Machine-learning estimates, not calculations

compound & method & remark & work of separation [J/m²] \\
\hline
Ti4O5(100)/Bi(01-15) interface & ML-estimated r2SCAN+rVV10 & - & 1.09 \\
Co2Si(001)/TiSi(001) interface & ML-estimated r2SCAN+rVV10 & - & 3.47 \\
Nb3Te(100)/AlAs(100) interface & ML-estimated r2SCAN+rVV10 & this method failed a lab check: work of separation & 2.43 \\
I41/amd TiO2(101) on R-3m RbDyO2(10-14) & ML-estimated r2SCAN+rVV10 & - & 1.07 \\
Hf(0001) on N-ended Ta2N(11−21) (ε-Fe2N structure) & ML-estimated r2SCAN+rVV10 & this method has passed no lab check, and failed one on pairs that react & 4.47 \\
Ti2InN(0001)/MgB9N(0001) interface & ML-estimated r2SCAN+rVV10 & this method failed a lab check: work of separation & 3.76 \\
YbSi2(11-20)/Ti5Si4(100) interface & ML-estimated r2SCAN+rVV10 & - & 2.74 \\
Pnnm PtGe2(010) on P63/mmc WSe2(0001) & ML-estimated r2SCAN+rVV10 & this method failed a lab check: work of separation & 0.36 \\
BeSe(110)/Li3N(10-10) interface & ML-estimated r2SCAN+rVV10 & - & 0.48 \\
Pm-3m HoHg(110) on Ia-3 Y2O3(110) & ML-estimated r2SCAN+rVV10 & this method failed a lab check: work of separation & 2.06 \\
P4/mmm MnIr(112) on Cmcm Nb2B3(010) & ML-estimated r2SCAN+rVV10 & - & 4.21 \\
α-W(100)/ZrCoBi(100) interface & ML-estimated r2SCAN+rVV10 & this method failed a lab check: work of separation & 3.69 \\
ScPt3(100)/Zn(0001) interface & ML-estimated r2SCAN+rVV10 & - & 3.17 \\
Ta6S(100)/trigonal SiO2(10-10) interface & ML-estimated r2SCAN+rVV10 & this method failed a lab check: work of separation & 3.03 \\
NiSb2(010)/CaF2(111) interface & ML-estimated r2SCAN+rVV10 & this method failed a lab check: work of separation & 0.21 \\
Hf5Si3(10-10)/NaRhO2(0001) interface & ML-estimated r2SCAN+rVV10 & this method failed a lab check: work of separation & 0.86 \\
Fm-3m Au(100) on P63/mmc PtSb(10-11) & ML-estimated r2SCAN+rVV10 & - & 2.08 \\
P4/mcc NbTe4(110) on R-3m Ba2PCl(10-14) & ML-estimated r2SCAN+rVV10 & this method failed a lab check: work of separation & 0.63 \\
NiTe2(0001)/CuAl(001) interface & ML-estimated r2SCAN+rVV10 & - & 1.38 \\
PdAs2(110)/AgInSe2(110) interface & ML-estimated r2SCAN+rVV10 & this method failed a lab check: work of separation & 0.98 \\
AgMg(110) bonded to TaN-terminated ε-Fe2N-type Ta2N(−12−11) & ML-estimated r2SCAN+rVV10 & this method has passed no lab check, and failed one on pairs that react & 2.31 \\
P42/mnm RuO2(100) on P-3m1 CaMg2As2(0001) & ML-estimated r2SCAN+rVV10 & this method failed a lab check: work of separation & 1.38 \\
ThNi2(10-11)/hexagonal CdS(10-10) interface & ML-estimated r2SCAN+rVV10 & this method failed a lab check: work of separation & 1.73 \\
NdAlO3(0001)/LiO(0001) interface & ML-estimated r2SCAN+rVV10 & - & 1.37 \\